ML estimates for possibly hypothetical materials:

With ML-r2SCAN+rVV10, we obtain for KBaCaYTe4 (P2/m) a predicted Eg of 1.56 eV.

Calculations on Zr8Ti4ZnCu3 (Immm) with ML-revTPSS yield a predicted Eg of 0.00 eV.

With ML-r2SCAN+rVV10, we obtain for RbBiTeS (P21/m, no. 11) a predicted Eg of 1.48 eV.

Calculations on TbNbZnGa2Pt6 (I-4m2, no. 119) with ML-r²SCAN (remark: 4f levels left out) yield a predicted Eg of 0.00 eV.

Calculations on BaPtGa4 (I41/acd, no. 142) with ML-r²SCAN yield a predicted Eg of 0.00 eV.

With ML-r2SCANh, we obtain for La16Bi8AsRh7O48 (C2/c, no. 15) a predicted Eg of 1.52 eV.

Calculations on CsSi2BO6 (I41/acd) with ML-r²SCAN yield a predicted Eg of 5.99 eV.

Calculations on Ti2Cu2AuSb2 (C2/m, no. 12) with ML-r²SCAN yield a predicted Eg of 0.00 eV.

Calculations on Ba3Zn2Ge2 (C2/m, no. 12) with ML-r²SCAN yield a predicted Eg of 0.00 eV.

Calculations on SrInBiTe3Pb4Se5 (C2, no. 5) with ML-r²SCAN yield a predicted Eg of 1.05 eV.

Calculations on Ca2Ga5Ru (P4mm, no. 99) with ML-r²SCAN yield a predicted Eg of 0.00 eV.

Calculations on CrSiSe (P21/c) with ML-r2SCANh yield a predicted Eg of 0.13 eV.

Calculations on Mg3Sc2AlNi2 (Pn-3m, no. 224) with ML-r²SCAN yield a predicted Eg of 0.00 eV.

With ML-r²SCAN, we obtain for GdB3O6 (gadolinium metaborate) (P-1, no. 2) a predicted Eg of 4.80 eV.

Calculations on BaBiMnFeO5 (P4/nmm) with ML-r²SCAN yield a predicted Eg of 0.76 eV.

With ML-r²SCAN, we obtain for Ga(N3)3 (R-3) a predicted Eg of 3.51 eV.